# Output of a DFT surrogate for materials that may not exist (not first-principles results)

Calculations on the Co2 In1 Te1 (0001) surface (P-3m1) with ML-r2SCAN yield a work function φ of 4.46 eV.

With ML-r2SCAN, we obtain for the (Ti_Mn + Mn_Ti) defect complex in Mn1 O4 Ti2 (I4_1/a) (charge: 0) an energy cost of swapping two nearby atoms of 0.74 eV.

Calculations on the Mo1 Se6 Te1 (001) surface (P-1) with ML-r2SCAN yield an E_vac − E_VBM of 5.13 eV.

Calculations on Mn1 S1 Se1 Zn1 (R3m) with ML-HSE06 yield an ε_∞ of 5.46.